Estimates, from a fitted model

Columns: ML-estimated Debye temperature [K]; ML-estimated atomic volume Ω [Å³]; ML-estimated thermal conductivity κ [W/(m K)]; ML-estimated point of fusion [kelvin]
Sm2Hf2O7: 459 13.51 1.96 2625
Cu2Si: 382 12.76 71 1082
Ga20SbPd4: 279 17.76 24.6 651
La2Re3Ge5: 287 19.05 2.82 1789
SRhGe3 (space group I4mm): 327 17.63 6.9 1017
DyRh2Bi2: 177 21.4 10.7 1471
Cd2In: 139 22.8 75 485
Ti2AlC0.18N0.82 (space group P63/mmc): 722 13.09 27.0 2290
Sc0.74Y0.26Al3 (space group Pm-3m): 548 17.96 60 1623
Ca2BaMg2Sb2O2: 303 22.0 1.75 1695
HoGdCuTe3: 196 27.8 0.86 1509
Hf0.07Ta0.93: 256 18.43 35.2 3035
NdGd2: 169 33.2 6.9 1360
Fe2DyP2: 411 14.21 11.2 1833
Sr2InAu3: 176 24.9 20.1 1227
Ba2Mn2CuAs2O2: 259 19.13 2.08 1529
Fe2.76Cu0.24Al (space group Fm-3m): 446 12.31 19.0 1522
EuMn4Pt8 (space group I4/mmm): 268 15.99 14.8 1864
La6Fe8HgTe3S15: 263 21.8 1.19 1512
ErRhZn5: 324 16.35 34.1 1324
Ir0.87Os0.13: 405 14.13 114 2638
YTlO2: 275 16.89 2.07 1683
CsLiSe: 189 29.4 1.00 1061
Gd3Cr5O12: 543 11.45 5.0 2485